Estimates, from a fitted model

Each compound, then its ML-estimated CTE [10⁻⁶/K]
Cr₀.₉Re₀.₁C₀.₉₃ = 8.0
Dy₂Se₃ (Pnma) = 12.9
NiLu₂O₄ = 10.5
YbZrSb = 12.4
Li₂CdSi = 23.3
Mn₂Bi₀.₀₂Sb₀.₉₈ = 32.0
Li₆DyHf₆F₃₃ = 15.0
Hf₃W₅O₁₈ = -1.4
Nb₂TiS = 8.6
Mn₀.₈₄Zn₀.₁₆O (Fm3̄m) = 12.0
TiLa₂PO₆ = 9.8
RbMnB₃O₆ = 14.0
PrCrN₀.₂O₂.₈ = 8.7
Al(DyB)2 = 9.8
PrY₆NbB₄O₁₉ = 6.8
Cd1.6Zn0.4N0.65C0.27 = 15.1
Ti0.6Ta0.4C0.994 = 7.4
KTi₂BiS₆ = 16.8
TiZr₀.₆V₀.₄F₆.₅ = 4.9
Bi(AlO₂)₃ = 11.3
Ag₄.₉₅Nd₀.₀₅P₃O₁₂F = 13.7
HfPPd₂ = 11.6
V₀.₀₅Cr₆.₉₅C₃ = 9.7
ClO₃ = 48.3
K₂Ti₂O₅ = 13.1
Pd(ClO₃)₂ (Pbca) = 30.3
Sn₂TeC = 12.1
K₃InP₂ = 26.2
Ge₄Tl₂O₉ = 8.6
Mo₀.₉₇W₀.₀₃ = 5.2
P4Se7 = 23.0
Bi₂Zr₂O₅S₂ (I4/mmm) = 9.4